All values below are estimates from a machine-learned model of what the named method would give, not calculations or measurements. Some random noise has been added.

For a vacant site bordered by four Be in substitutional positions in diamond-cubic Ge with an extra Hf atom between lattice sites attached, the estimated HSE06 neutral-interstitial binding energy is 1.41 eV.
Estimated trapping energy (energy released when the neutral cluster binds one more neutral interstitial) for Si-I containing an interstitial vanadium atom attached to a vacant site bordered by two S in substitutional positions (estimated HSE06): 1.8 eV.
When Ba on Ge's site next to interstitial Ru in diamond-cubic Ge (Fd-3m) is treated with estimated HSE06, the complex binding energy for neutral defects (> 0 is attractive) is 2.3 eV.
Estimated HSE06 overall binding energy for the dopant-decorated vacancy TeCV in diamond cubic silicon (remark: all defects neutral): about 3.56 eV.
Here the association energy (neutral defects, positive means attraction) for a B_Si-Hfᵢ pair in elemental silicon is given by estimated HSE06 as about 1.9 eV.
Checked the estimated HSE06 incremental interstitial binding energy for an interstitial Zr atom bound to the B3V complex in diamond cubic Si (Fd-3m) (remark: all defects neutral) and got about 4.2 eV.
Checked the estimated HSE06 E_bind for neutral defects (positive = bound) for a defect pair of interstitial N and substitutional Mo in diamond cubic Si and got 2.5 eV.
